Estimated by a model fitted to DFT

ML-predicted r2SCAN+rVV10 run on TiN(001) on BaF2(110) (fluorite structure) (remark: this method failed a lab check: a work of adhesion's change between two substrates) finished: reversible work per unit area to separate the interface into two free surfaces = 0.6 J/m^2